Surrogate-model predictions for real and hypothetical materials.

amorphous 75.8BaO-24.2Ta2O5 (mol%) / ML-r2SCAN+rVV10 (remark: a learned potential made the glass) / formation energy -3.22 eV/atom
ThZn2Si8O20 in #97, T = 300 K / ML-DFT-r2SCAN / isotopically pure lattice thermal conductivity 1.40 W/(m K)
InAlP (In content 12.5%)/AlAsP (P content 37.5%) interface grown on In0.125Al0.875P(001) / ML-HSE06 + spin-orbit coupling (remark: this method failed a lab check) / electron barrier from the first layer into the second 0.04 eV
amorphous Si0.92Sr0.08O1.444N0.317 / an ML model of a learned potential / density 2.58 g/cm³
V3Ta2Te in #194, neutral vanadium vacancy, V-rich growth conditions / ML-DFT-r2SCAN / formation energy 2.03 eV
Sc3SiB4(310) surface in #87 / ML-DFT-r2SCAN / work function 3.67 eV
MgMo3 in #223, neutral molybdenum vacancy, Mo-rich growth conditions / ML-DFT-r2SCAN / formation energy 2.97 eV
Cu3Sn(021) (Pmmn)/TaP(001) (I4_1md) junction / ML-r2SCAN+rVV10 (remark: this method failed a lab check) / work of separation 3.67 J/m²